Machine-learning estimates for possibly hypothetical materials (not first-principles results).

At the ML model of the study of a defect (r2SCAN, against HSE06's band edges) level, Csᵢ in La₂BaS₄ (space group #122) (remark: further charges may be stable) shows a defect formation energy for a midgap Fermi level, minimized over the allowed atomic chemical potentials of 3.46 eV.
According to ML-r2SCAN with HSE06 band edges, La_Ca in AgCaSb (space group #62) (Δμ at the growth limit of lowest defect ΔHf) (remark: further charges may be stable) has a formation energy (EF = Eg/2) of 0.79 eV.
According to ML-r2SCAN with HSE06 band edges, Te vacancy in La2K2O2TeSe (space group C2) (in the growth that favours it most) (remark: further charges may be stable) has a formation energy (EF = Eg/2) of -0.28 eV.
At the ML model of the study of a defect (r2SCAN+rVV10, against HSE06's band edges) level, Hᵢ in SnGa₄Sb₂Te (space group #121) (remark: further charges may be stable) shows a defect formation energy for a midgap Fermi level, minimized over the allowed atomic chemical potentials of 1.76 eV.
At the ML-r2SCAN with HSE06 band edges level, Mg on Dy's site in Li3DyAs2 (space group P-3m1) (in the growth that favours it most) (remark: further charges may be stable) shows a formation energy (EF = Eg/2) of 0.53 eV.
According to an ML model of the study of a defect (r2SCAN, against HSE06's band edges), Ge_Ga in Ga₃InN₄ (space group #8) (remark: further charges may be stable) has a defect formation energy for a midgap Fermi level, minimized over the allowed atomic chemical potentials of -0.52 eV.
At the ML model of the study of a defect (r2SCAN, against HSE06's band edges) level, Ni_Cu in HfHgCuLiO₄ (space group #10) (remark: further charges may be stable) shows a defect formation energy for a midgap Fermi level, minimized over the allowed atomic chemical potentials of 1.39 eV.
According to ML-r2SCAN with HSE06 band edges, Nb_Ba in Nb₂Ba₄O₉ (space group #14) (Δμ at the growth limit of lowest defect ΔHf) (remark: further charges may be stable) has a formation energy (EF = Eg/2) of -1.12 eV.
At the ML-r2SCAN+rVV10 with HSE06 band edges level, Ca_S in Ca₂SeS (space group #122) (Δμ at the growth limit of lowest defect ΔHf) (remark: further charges may be stable) shows a formation energy (EF = Eg/2) of 1.44 eV.
At the ML model of the study of a defect (r2SCAN, against HSE06's band edges) level, Inᵢ in Au₃Cu₃Cs₂S₄ (space group #164) (remark: further charges may be stable) shows a defect formation energy for a midgap Fermi level, minimized over the allowed atomic chemical potentials of 2.35 eV.
At the ML-r2SCAN with HSE06 band edges level, Nb_Ti in Ti₂CaO₅ (space group #55) (Δμ at the growth limit of lowest defect ΔHf) (remark: further charges may be stable) shows a formation energy (EF = Eg/2) of -0.72 eV.
At the ML model of the study of a defect (r2SCAN, against HSE06's band edges) level, Tl_Zr in orthorhombic Zr₃N₄ (remark: further charges may be stable) shows a defect formation energy for a midgap Fermi level, minimized over the allowed atomic chemical potentials of 4.03 eV.
According to ML-r2SCAN+rVV10 with HSE06 band edges, Ag_In in AlInAg₂Te₄ (space group #82) (Δμ at the growth limit of lowest defect ΔHf) (remark: further charges may be stable) has a formation energy (EF = Eg/2) of 0.59 eV.
According to an ML model of the study of a defect (r2SCAN+rVV10, against HSE06's band edges), Sn on In's site in InAlS2 (space group P63mc) (remark: further charges may be stable) has a defect formation energy for a midgap Fermi level, minimized over the allowed atomic chemical potentials of 0.69 eV.
According to ML-r2SCAN with HSE06 band edges, Li_Hg in Hg₂Ge₂AsP₃ (space group #5) (Δμ at the growth limit of lowest defect ΔHf) (remark: further charges may be stable) has a formation energy (EF = Eg/2) of 0.51 eV.
At the ML-r2SCAN+rVV10 with HSE06 band edges level, P_Se in Cd₂MgSe₂S (space group #36) (Δμ at the growth limit of lowest defect ΔHf) (remark: further charges may be stable) shows a formation energy (EF = Eg/2) of 1.17 eV.
At the ML-r2SCAN with HSE06 band edges level, S_As in Ga₅As₃S₃ (space group #25) (Δμ at the growth limit of lowest defect ΔHf) (remark: further charges may be stable) shows a formation energy (EF = Eg/2) of 0.47 eV.
At the ML-r2SCAN with HSE06 band edges level, Al_Sn in SnZnI₃Cl₃ (space group #2) (Δμ at the growth limit of lowest defect ΔHf) (remark: further charges may be stable) shows a formation energy (EF = Eg/2) of 0.94 eV.
At the ML-r2SCAN+rVV10 with HSE06 band edges level, Hᵢ in GaTe (space group #12) (Δμ at the growth limit of lowest defect ΔHf) (remark: further charges may be stable) shows a formation energy (EF = Eg/2) of 1.65 eV.
According to an ML model of the study of a defect (r2SCAN, against HSE06's band edges), Fe_Ta in TaBiO₄ (space group #52) (remark: further charges may be stable) has a defect formation energy for a midgap Fermi level, minimized over the allowed atomic chemical potentials of 0.71 eV.
At the ML-r2SCAN with HSE06 band edges level, N_O in barytocalcite BaCaC₂O₆ (Δμ at the growth limit of lowest defect ΔHf) (remark: further charges may be stable) shows a formation energy (EF = Eg/2) of 2.01 eV.
According to ML-r2SCAN+rVV10 with HSE06 band edges, Naᵢ in In₂Ag₂TeSe₃ (space group #5) (Δμ at the growth limit of lowest defect ΔHf) (remark: further charges may be stable) has a formation energy (EF = Eg/2) of 0.73 eV.
According to an ML model of the study of a defect (r2SCAN+rVV10, against HSE06's band edges), Au on Pb's site in PbO (space group Pbcm) (remark: further charges may be stable) has a defect formation energy for a midgap Fermi level, minimized over the allowed atomic chemical potentials of 1.49 eV.
At the ML-r2SCAN with HSE06 band edges level, N on O's site in SrAl2Sb2O7 (space group R32) (in the growth that favours it most) (remark: further charges may be stable) shows a formation energy (EF = Eg/2) of 3.42 eV.